Calculated results with some random noise added

Q: What does approximate r2SCAN give for In_int in charge state +3 in SiC (F-43m) (3C)?
A: The activation energy for migration (in all three dimensions) is 4.07 eV.

Q: What does approximate HSE06 give for Fe(i)(+1) in α-quartz SiO2 (unpaired electrons: 3)?
A: The energy barrier for diffusion (excluding formation) (along [0 0 1]) is 0.15 eV.